Estimates, from a fitted model

# ML-estimated refractive index; ML-estimated formation energy [eV/atom]; ML-estimated Debye temperature [K]; ML-estimated highest optical phonon frequency [cm^-1]
KEuMo2O8 (P2/c, no. 13) is 1.95, -2.54, 315, 926
Al6Te6.1P3.9Pb is 3.17, -0.55, 228, 476
GaK3AsIO5 is 1.65, -1.93, 253, 980
K2Se0.4S0.6O4 is 1.49, -1.92, 293, 1146
NiH2I2O7 is 1.94, -0.69, 281, 1777
K3TiF6 is 1.39, -3.33, 320, 528
ZnCsH3 is 1.72, -0.25, 189, 1564
NiPrH3SO7 is 1.73, -1.89, 425, 2643